Machine-learning estimates for possibly hypothetical materials (not calculations).

Crystal	Symmetry	Method	Result
SO3	Pnna	ML-r2SCAN	high-frequency dielectric constant 2.41
beryllium orthosilicate	Pnma, #62	ML-HSE06, on the structure from r2SCAN+U	high-frequency dielectric constant (HSE06) 2.72
Cs2SrGeO4	I-4, #82	ML-r2SCAN	high-frequency dielectric constant ε_∞ (r2SCAN) 3.01
Na4Ag4Te3O	I4/mmm, #139	ML-r2SCAN	high-frequency dielectric constant ε_∞ (r2SCAN) 7.42
CTaMoO6	P-31c, #163	ML-HSE06	high-frequency dielectric constant 5.11
CuNiCr2O8	P-1	ML-HSE06	high-frequency dielectric constant 4.60
ordered CuIn0.5Ga0.5O2	P4_332, #212	ML-HSE06	high-frequency dielectric constant 4.46
calcium chromium niobium oxide (Ca2CrNbO6)	P2_1/c, #14	ML-r2SCAN+U and HSE06	high-frequency dielectric constant 4.60
yttrium manganese tungsten oxide (YMnW8O18)	I4_122, #98	ML-r2SCAN+U and HSE06	high-frequency dielectric constant 6.50
Sr2AlO3Cl	P4/nmm, #129	ML-r2SCAN	high-frequency dielectric constant 3.29
Sr5LaCoGe3S9O5	C2/c, #15	ML-r2SCAN	high-frequency dielectric constant ε_∞ (r2SCAN) 4.89
sodium bismuth lanthanum telluride (Na2BiLaTe4)	C2, #5	ML-r2SCAN	high-frequency dielectric constant 9.2
Cs6YCd6Sn2Bi3Te19	P2_1/m, #11	ML-r2SCAN	high-frequency dielectric constant 7.91
Cs3LaLu2O6	P1	ML-r2SCAN and r2SCAN+rVV10	high-frequency dielectric constant 3.70
Cs2Er2W2SiO12	P2_12_12_1, #19	ML-PBE0	high-frequency dielectric constant 3.05
ScGeO2(BO3)	Pnnm, #58	ML-r2SCAN	high-frequency dielectric constant ε_∞ (r2SCAN) 3.34
TaSeO5	P1, #1	ML-r2SCAN	high-frequency dielectric constant ε_∞ (r2SCAN) 3.72
TcTeS	F-43m	ML-r2SCAN	high-frequency dielectric constant 18.5
Sr3CaIn2Se6O20	R-3c	ML-HSE06	high-frequency dielectric constant 3.02
trilithium tantalate	P2/c, #13	ML-HSE06	high-frequency dielectric constant 3.45
scandium indium selenide (ScIn3Se6)	P2_1, #4	ML-r2SCAN	high-frequency dielectric constant ε_∞ (r2SCAN) 8.0
LS2	Imm2, #44	ML-HSE06	high-frequency dielectric constant 2.40
V3In4GaCl6F18	P-3m1, #164	ML-HSE06	high-frequency dielectric constant 2.53
lithium silver lead fluoride (LiAgPb2F6)	R-3, #148	ML-r2SCAN	high-frequency dielectric constant ε_∞ (r2SCAN) 3.31